Estimated by a model fitted to DFT

ML-predicted r²SCAN+rVV10 gives the hexagonal Ru (0001)/rhombohedral B (11-20) interface (remark: this method failed a lab check: work of separation) a work per unit area to separate the interface into two free surfaces of 3.74 J/m^2.